Estimated by a model fitted to DFT

ML-estimated HSE06 gives a complex of In on the Hf site and interstitial Be in m-HfO2 a fixed-charge binding energy (q = -3) of 0.07 eV.